Estimated by a model fitted to DFT

crystal, theory, remark, work of separation [J m⁻²]
HfO2(11-1) [P2_1/c] with a PtCoO2(01-12) [R-3m] overlayer, surrogate r²SCAN+rVV10, this method failed a lab check: work of separation, 1.37